- monoclinic BaTi2O2N2 (P21/c): ML-DFT (r2SCAN) K_0 103 GPa